Cu3Ge(100) [Pmmn] deposited on TiN(100) [Fm-3m]
functional: ML-r2SCAN+rVV10
work function difference (film minus the substrate): 2.0 eV

Ti2AlN(0001) [P63/mmc] deposited on NbC(100) [Fm-3m]
functional: ML-r2SCAN+rVV10
work function difference (film minus the substrate): 1.3 eV

P4/mmm BaNb4O6(001) on P6/mmm YSi2(10-10)
functional: ML-r2SCAN+rVV10
work function difference (film minus the substrate): -1.5 eV

Ti2GaC(0001) [P63/mmc] deposited on SrTl(110) [Pm-3m]
functional: ML-r2SCAN+rVV10
work function difference (film minus the substrate): 1.5 eV

W(110) [Im-3m] deposited on Mg(10-10) [P63/mmc]
functional: ML-r2SCAN+rVV10
work function difference (film minus the substrate): 1.4 eV

Sn(110) [I41/amd] deposited on Mo(100) [Im-3m]
functional: ML-r2SCAN+rVV10
work function difference (film minus the substrate): 0.6 eV

TiIr3(111) [Pm-3m] deposited on MnPt(110) [P4/mmm]
functional: ML-r2SCAN+rVV10
work function difference (film minus the substrate): 0.6 eV

VRh3(100) [Pm-3m] deposited on Co2FeAl(100) [Fm-3m]
functional: ML-r2SCAN+rVV10
work function difference (film minus the substrate): 0.7 eV